Values estimated by a neural network for real and hypothetical materials (not first-principles results):

We ran ML-r²SCAN+rVV10 shifted to the HSE06 gap on KRbSb2Se4 (C2) and found that its birefringence value (Δn) at λ = 589 nm is 0.76.

When Rb2NaC6N9 (P63/m, #176) is calculated with ML-r²SCAN shifted to the HSE06 gap, the birefringence value (Δn) at λ = 589 nm is 0.52.

When KTl2PbF5 (Immm, #71) is calculated with ML-r²SCAN shifted to the HSE06 gap, the birefringence value (Δn) at λ = 589 nm is 0.047.

We ran ML-r²SCAN shifted to the HSE06 gap on Ba2Sr3ZnSe6O18 (Cm) and found that its birefringence value (Δn) at λ = 589 nm is 0.081.

When Fe2(PO4)Br (C2/c, #15) is calculated with ML-r²SCAN+U shifted to the HSE06 gap, the birefringence value (Δn) at λ = 589 nm is 0.045.

When AgTi2H2F11 (P-1) is calculated with ML-r²SCAN shifted to the HSE06 gap, the birefringence value (Δn) at λ = 589 nm is 0.076.

When C12H6F2N2O2 (P-1, #2) is calculated with ML-r²SCAN+rVV10 shifted to the HSE06 gap, the birefringence value (Δn) at λ = 589 nm is 0.77.

When Pb2ScNpS6 (P21/c, #14) is calculated with ML-r²SCAN+rVV10 shifted to the HSE06 gap, the birefringence value (Δn) at λ = 589 nm is 0.29.

We ran ML-r²SCAN+rVV10 shifted to the HSE06 gap on Ge5H6VNO3 (P21) and found that its birefringence value (Δn) at λ = 589 nm is 0.224.

When LiInCo2F8 (Cmmm, #65) is calculated with ML-r²SCAN+U shifted to the HSE06 gap, the birefringence value (Δn) at λ = 589 nm is 0.038.

We ran ML-r²SCAN+U shifted to the HSE06 gap on CaSnVO5 (C2/c, #15) and found that its birefringence value (Δn) at λ = 589 nm is 0.108.

When Mg2Cr3O8 (P-1) is calculated with ML-r²SCAN+U, the birefringence value (Δn) at λ = 589 nm is 0.75.